Properties predicted by machine learning for real and hypothetical materials (not simulated directly):

## barium manganese silicide (Ba3Mn2Si2) (Immm, #71)
ML-r²SCAN results
resistivity at 300 K: 178 μΩ cm

## CaCoGa2Zr4 (P4/mmm)
ML-r²SCAN results
resistivity at 300 K: 79 μΩ cm

## intermetallic Ta3PdZn4 (I4/mmm, #139)
ML-PBEsol results
resistivity at 300 K: 26.4 μΩ cm

## copper telluride (Cu5Te4) (Pmm2, #25)
ML-PBEsol with spin–orbit coupling results
resistivity at 300 K: 29.6 μΩ cm

## intermetallic HoCu2Ga2 (I4/mmm, #139)
ML-r²SCAN results
resistivity at 300 K: 13.9 μΩ cm

## Ta3CoGeS6 (Cmc21)
ML-PBEsol results
resistivity at 300 K: 118 μΩ cm

## lithium ruthenium nitride (LiRu7N) (Cmc21, #36)
ML-PBEsol with spin–orbit coupling results
resistivity at 300 K: 19.6 μΩ cm

## lithium cobalt germanide (LiCo4Ge3) (Im-3m, #229)
ML-r²SCAN results
resistivity at 300 K: 9.6 μΩ cm

## scandium titanium nitride (ScTi2N2) (Immm, #71)
ML-PBEsol results
resistivity at 300 K: 22.7 μΩ cm

## Si15BC16 (P3m1, #156)
ML-r²SCAN results
resistivity at 300 K: 16.1 μΩ cm

## intermetallic Ag7Cd (Fm-3m, #225)
ML-r²SCAN results
resistivity at 300 K: 2.89 μΩ cm

## Th5Pd2 (C2/c)
ML-r²SCAN results
resistivity at 300 K: 157 μΩ cm

## intermetallic YbPtIn2 (Cmcm, #63)
ML-PBEsol results
resistivity at 300 K: 17.2 μΩ cm

## MgGeB4 (P6/mmm, #191)
ML-r²SCAN results
resistivity at 300 K: 8.2 μΩ cm

## intermetallic La5RhAu9 (Cm, #8)
ML-PBEsol results
resistivity at 300 K: 50 μΩ cm

## intermetallic SrPd3 (Pm-3m, #221)
ML-r²SCAN results
resistivity at 300 K: 14.2 μΩ cm

## intermetallic Mn2ReMo8W4 (Pmm2, #25)
ML-PBEsol with spin–orbit coupling results
resistivity at 300 K: 26.5 μΩ cm

## titanium copper germanide (TiCuGe) (P-62m, #189)
ML-r²SCAN results
resistivity at 300 K: 84 μΩ cm

## intermetallic PtAu2 (I4/mmm, #139)
ML-PBEsol results
resistivity at 300 K: 4.09 μΩ cm

## YAm3N4 (Cmmm)
ML-r²SCAN results
resistivity at 300 K: 59 μΩ cm

## Mn6Cu3CS12 (P-6m2, #187)
ML-r²SCAN results
resistivity at 300 K: 125 μΩ cm

## La2In (P-62m)
ML-r²SCAN results
resistivity at 300 K: 178 μΩ cm

## titanium tantalum carbide (TiTa2C2) (C2/c, #15)
ML-r²SCAN results
resistivity at 300 K: 37.2 μΩ cm

## intermetallic CoPd2Au2 (I4/mmm, #139)
ML-PBEsol with spin–orbit coupling results
resistivity at 300 K: 5.6 μΩ cm

## gold rhodium silicide (Au5RhSi) (P4/mmm, #123)
ML-r²SCAN results
resistivity at 300 K: 11.3 μΩ cm

## Tb3Fe15Si2B3 (P4mm, #99)
ML-r²SCAN results
resistivity at 300 K: 50 μΩ cm

## lutetium yttrium silicide (LuYSi3) (Cmcm, #63)
ML-r²SCAN results
resistivity at 300 K: 30.6 μΩ cm

## intermetallic ScPd4Sn (F-43m, #216)
ML-r²SCAN results
resistivity at 300 K: 65 μΩ cm

## iron niobium sulfide (FeNb3S6) (P6322, #182)
ML-PBEsol results
resistivity at 300 K: 95 μΩ cm

## intermetallic LiPdBe4 (F-43m, #216)
ML-r²SCAN results
resistivity at 300 K: 14.1 μΩ cm

## intermetallic SrAg3Au (Cmcm, #63)
ML-r²SCAN results
resistivity at 300 K: 12.9 μΩ cm

## intermetallic SnPt2 (Immm, #71)
ML-r²SCAN results
resistivity at 300 K: 10.7 μΩ cm